Approximate values from a learned model.

Formula & Functional & Electron barrier [eV] \\
\hline
Cu (001)/LiTaO$_{3}$ (11−20) & ML-r2SCAN+rVV10 with HSE06 band edges & 1.25 \\
Na (110)/Li$_{2}$O (111) & ML-r2SCAN+rVV10 with HSE06 band edges & 3.81 \\
Pt (111)/BeO (10−10) & ML-r2SCAN+rVV10 with HSE06 band edges & 6.16 \\
Cr(110) on Al2SiO5(101) (andalusite structure) & ML-r2SCAN+rVV10 with HSE06 band edges & 2.60 \\
W (110)/rutile-type GeO$_{2}$ (101) & ML-r2SCAN+rVV10 with HSE06 band edges & 0.50 \\
Zn (0001)/β-gallia-type Ga$_{2}$O$_{3}$ (100) & ML-r2SCAN+rVV10 with HSE06 band edges & 0.41 \\
Ru (0001)/LaScO$_{3}$ (001) & ML-r2SCAN+rVV10 with HSE06 band edges & 2.38 \\
CoAl(110) on Al2SiO5(001) (andalusite structure) & ML-r2SCAN+rVV10 with HSE06 band edges & 3.51 \\